These calculated values have been blurred a little, so none is exact.

For Cr migration by the vacancy mechanism in Pt (Fm-3m, fcc, on Pt's site, paired with a vacancy of Pt) (remark: In r2SCAN the guest polarises the host, so that the supercell has 14 Bohr magnetons at the lowest form, and 8 at the saddle), approximate r2SCAN gives the solute-vacancy binding energy (positive if they attract) as about 0.08 eV.
Evaluating the binding energy (positive if they attract) (Fermi level at the conduction band's bottom) for a S–vacancy defect pair (S$_\text{C}$–Vac$_\text{C}$) in diamond (carbon) with approximate HSE06 gives about 9.68 eV.
In the approximate r2SCAN+rVV10 description of Fm-3m Ag(111) on P6/mmm YSi2(10-11), the work of separation is about 1.79 J/m².
The short answer is that the approximate r2SCAN with HSE06 band edges electron barrier for HfNi2Si2 on 4H-SiC(000-1) (remark: this method failed its lab check) is 2.0 eV.
Next is Mn in place of Al or Ga at the interface of Al0.25Ga0.75N on GaN(0001) (2.85×10¹⁴ per cm²), where approximate r2SCAN puts the shift of the band offsets (Al0.25Ga0.75N less GaN) at 0.1 eV.
For interfacial Na_i in GaAs/Ge(001) (1.55×10¹⁴ per cm²), approximate HSE06 gives the partition energy (inside GaAs less inside Ge) as about -0.04 eV.
System: Vac$_\text{B}$-mediated In$_\text{B}$ diffusion in zinc-blende boron nitride (charge state -3); functional: approximate HSE06; migration barrier (in all three dimensions): about 3.1 eV.
Within the approximate HSE06 + SOC approximation, the electron barrier from the first layer into the second for GaSb/In0.25Al0.75As0.6875Sb0.3125 on GaSb(110) takes the value about 0.00 eV.
